Estimates, from a fitted model

Columns: ML-estimated bulk modulus [GPa]; ML-estimated atomic volume [Å³]
Ce0.9Bi0.1Co1.83As2 is 95, 16.97
Hf0.45Si0.55N is 221, 11.15
MnCrBrO2 is 58, 15.45
Sc2Mn3Si3O12 is 154, 10.89
LaFeVO0.93F0.07 is 109, 16.27
ErHo5Si3Rh4 is 106, 19.91
FeZn2F6 is 103, 11.82
RhV3Tm (I4mm, #107) is 139, 16.37
RhFe5Zn3Lu3 is 111, 16.25
Bi2Li3 is 30.5, 22.4
CuB2H8 is 13.7, 9.19
CoMnO2 is 158, 10.57
Ru7Ge3 is 245, 13.84
AuBNb is 231, 13.17
CuSrSb2 is 53, 26.0
Ta2P is 231, 15.58
Pt0.8Co6.2568Br0.0632W0.88 is 225, 11.90
Hg4Co is 54, 21.1
Ti2SmGe10 is 97, 17.76
Na0.09Li1.91IrO3 is 109, 9.25
Pt2Cr2Tb6Na2O17 is 164, 11.83
Ir3CS8 is 99, 17.18
Co2ScGe2 is 136, 14.77
Re0.24Pt0.76C2 is 191, 11.41